Machine-learning estimates, not calculations

| Crystal | Symmetry | System | Method | Binding energy E$_{b}$ (Li$_{Ga}$ (q = -2) + O$_{i}$ (q = 0) ⇌ (Li$_{Ga}$–O$_{i}$) (q = -2), isolated defects minus complex) [eV] |
|---|---|---|---|---|
| beta-gallium(III) oxide | No. 12 | Li–O complex (Li$_{Ga}$–O$_{i}$) | ML-predicted hybrid DFT (HSE06) | 0.6 |